Estimated by a model fitted to DFT

BiGaO3(001) (Pcca) deposited on gallium phosphide (110) (F-43m) was studied in estimated r2SCAN+rVV10, where its work of separation per unit area equals 1.11 J m-2.

germanium dioxide (100) (P4_2/mnm) deposited on zirconium silicate (100) (I4_1/amd) was studied in estimated r2SCAN+rVV10, where its work of separation per unit area equals 0.6 J m-2.

Within estimated r2SCAN+rVV10, yttrium antimonide (100) (Fm-3m) deposited on calcium chromate (110) (I4_1/amd) (remark: this method failed a lab check: work of separation) is found to have a work of separation per unit area of 0.87 J m-2.

Within estimated r2SCAN+rVV10, SRO(010) (Pnma) deposited on silicon disulfide (110) (Ibam) (remark: this method failed a lab check: work of separation) is found to have a work of separation per unit area of 0.52 J m-2.

molybdenum monoboride (001) (I4_1/amd) deposited on zinc telluride (100) (F-43m) was studied in estimated r2SCAN+rVV10 (remark: this method failed a lab check: work of separation), where its work of separation per unit area equals 1.3 J m-2.

tetrapalladium sulfide (100) (P-42_1c) deposited on Sr2Sn(001) (Pnma) was studied in estimated r2SCAN+rVV10 (remark: this method failed a lab check: work of separation), where its work of separation per unit area equals 2.34 J m-2.

Within estimated r2SCAN+rVV10, I4/m Zr5Te4(100) on R-3 CaSnF6(01-12) (remark: this method failed a lab check: work of separation) is found to have a work of separation per unit area of 0.67 J m-2.

Within estimated r2SCAN+rVV10, Pt2Ge(10-10) (P-62m) deposited on hafnium digermanide (010) (Cmcm) is found to have a work of separation per unit area of 3.28 J m-2.

Within estimated r2SCAN+rVV10, Mo2GaC(0001) (P6_3/mmc) deposited on barium stannate (100) (Pm-3m) (remark: this method failed a lab check: work of separation) is found to have a work of separation per unit area of 2.87 J m-2.

the molybdenum dioxide (−101)/calcium(001) interface was studied in estimated r2SCAN+rVV10 (remark: this method has passed no lab check, and failed one on pairs that react), where its interface separation energy equals 2.53 J m-2.

LiTl(110) (Pm-3m) deposited on gallium(III) selenide (010) (Cc) was studied in estimated r2SCAN+rVV10 (remark: this method failed a lab check: work of separation), where its work of separation per unit area equals 1.11 J m-2.

tantalum nitride (10-10) (P-6m2) deposited on niobium(111) (Im-3m) was studied in estimated r2SCAN+rVV10, where its work of separation per unit area equals 3.15 J m-2.